Properties predicted by machine learning for materials that may not exist (not calculations).

formula  symmetry  functional  predicted E_g [eV]
RbK2ScV2O8  P-3m1  ML-hybrid DFT (HSE06)  4.69
Hg2LiIBr4  C2/m  ML-hybrid DFT (HSE06)  2.74
Al2Zn3Te3Se3  P3  ML-hybrid DFT (HSE06)  2.46
Ni3P2  Ibam  ML-hybrid DFT (HSE06)  0.00